Neither calculated nor measured, every value below is a machine-learned model's estimate of what the named method would find. Some random noise has been added.

In the ML-estimated DFT-HSE06 description of an adsorbed Au atom as a nearest neighbour of the vanadium adatom in ML WS2, the complex binding energy (sum of the two neutral formation energies minus that of the neutral pair) is about 3.1 eV.
For Pt (111) deposited over 0.62 ML of O on pseudobrookite-type Ta3N5 (110) (remark: not checked against measurements), ML-estimated DFT-r2SCAN gives the separation energy per unit area (after relaxation, impurity kept on the side that minimizes the energy) as about 0.6 J/m^2.
The ML-estimated DFT-r2SCAN number for the dopant segregation energy of the Se_Si substitutional defect in the interfacial region of Pt2Sn3 (relaxed from COD 1522860)/Si (100) (remark: an idealized interface) is -1.8 eV.
According to ML-estimated DFT-r2SCAN, the interface segregation energy (referenced to the dopant inside the semiconductor, negative if the best interface site attracts it) for the Y5Ge3 (Mn5Si3 type)/Si (111) heterointerface hosting H at an interstitial site (remark: an idealized interface) equals -1.13 eV.
Property: dopant segregation energy; system: ScRu (relaxed from COD 1523180) on Si (111) with S occupying one Si site at the interface (remark: an idealized interface); ML-estimated DFT-r2SCAN value: -2.4 eV.
The relaxed separation work obtained with ML-estimated r2SCAN+rVV10 for Ti-terminated 312 MAX-type Ti3AlC2 (0001) covered first with O at an areal density of 3.1 nm^-2 and then with TiN (001) (remark: this method has passed no lab check, and failed one on pairs that react) is 1.53 J/m^2.
We report the ML-estimated DFT-HSE06 binding energy of the added interstitial for the defect in Si made by adding a single Ni interstitial to the vacancy-dopant cluster S4V (remark: all defects neutral) as 0.4 eV.
For a system consisting of one Cr atom adsorbed on the sheet captured by the Mo vacancy in ML MoS2, the ML-estimated DFT-HSE06 complex binding energy (sum of the two neutral formation energies minus that of the neutral pair) is about 7.1 eV.
Note on the Mo (110)/Co2Si-type Ni2Si (100) interface with 0.82 ML of S (remark: this method has passed no lab check, and failed one on pairs that react): work of separation (relaxed, with the impurity staying on whichever surface gives the lower energy) with ML-estimated r2SCAN+rVV10 is 1.4 J/m^2.
Here the binding energy of the complex (> 0 is attractive) for neutral pair from neutral constituents for a defect pair of a substitutional H impurity at the O site and a substitutional S impurity at the O site in quartz (SiO2) (#154) is given by ML-estimated DFT-HSE06 as 0.45 eV.
The ML-estimated DFT-HSE06 number for the binding energy (> 0 is attractive) for neutral pair from neutral constituents of interstitial Sc next to interstitial vanadium in cubic Y2O3 (Ia-3) is about 0.2 eV.
The ML-estimated DFT-HSE06 data give the association energy for neutral pair from neutral constituents (energy cost of separating the pair) for V_Si-Sr_Si in zinc-blende Si0.5Ge0.5 (F-43m, No. 216, modeled as an ordered alloy) as 2.4 eV.
